single-layer ZrNCl contacted by Sb (011̄2) / ML-r2SCAN+rVV10 with HSE06 band edges (remark: this method failed a lab check) / electron barrier: 0.19 eV
Ca2 O4 Sn1(110) slab in P4₂/mbc / ML-DFT (r2SCAN) / ionization potential: 5.06 eV
Bi1 Lu1 Na2 Te4 in P2/m / ML-r2SCAN+rVV10 / electron effective mass: 0.34 m_e
Ir (001) on a TaSi₂ (112̄1) substrate / ML-r2SCAN+rVV10 (remark: this method failed a lab check) / work of separation: 5.46 J/m²
Al1 Be2 Co3(105) slab in P4/mmm / ML-RPBE / adsorption energy of S by RPBE: -2.18 eV
C1 Ca2 Ni6 Si1 in R3̄m / ML-DFT (r2SCAN) / plasma frequency: 2.41 eV
Cl4 O13 Ra3 W2 Y4(101̄3) slab in P3̄m1 / ML-DFT (r2SCAN) / ionization potential: 5.75 eV
Al1 Co1 Hf1 in P6̄2m, hafnium–cobalt anti-site defect pair, charge: 0 / ML-DFT (r2SCAN) / energy to exchange two nearby atoms: 2.40 eV
melt-quenched amorphous Ga₂O₃-ZrO₂ (molar ratio 53.8:46.2) / ML-r2SCAN with HSE06's shift (remark: a learned potential made the glass; this method failed a lab check) / estimated Tauc gap: 4.43 eV
La4NO3Cl3 in P63mc / ML-DFT (r2SCAN) / formation energy: -3.16 eV/atom
O3 Rb1 Sb1 in P2₁2₁2₁ / ML-DFT (r2SCAN) / electronic permittivity by r2SCAN: 2.98
La8 O32 Pr1 Y7 in Cm / ML-DFT (r2SCAN) / formation energy: -3.14 eV/atom